Q: What does ML-HSE06 with spin–orbit coupling give for Mg0.625Cd0.375Te/Cd0.4375Hg0.5625Te, pseudomorphic on GaSb(001) (remark: this method failed a lab check)?
A: The VBM of Cd0.375Mg0.625Te relative to Hg0.5625Cd0.4375Te is -0.74 eV.

Q: What does ML-HSE06 with spin–orbit coupling give for Al0.5In0.5As/InP0.9375As0.0625, pseudomorphic on InAs(001) (remark: this method failed a lab check)?
A: The VBM of In0.5Al0.5As relative to InAs0.0625P0.9375 is 0.11 eV.

Task: estimate the ML-HSE06 with spin–orbit coupling result for Ge0.875Si0.125/AlSb0.1875As0.8125, pseudomorphic on InP(001) (remark: this method failed a lab check).
Answer: VBM of Si0.125Ge0.875 relative to AlAs0.8125Sb0.1875 0.89 eV

Task: estimate the ML-HSE06 with spin–orbit coupling result for AlSb/In0.5625Al0.25Ga0.1875As on InAs0.6875P0.3125(001) (remark: this method failed a lab check).
Answer: VBM of AlSb relative to In0.5625Al0.25Ga0.1875As 0.36 eV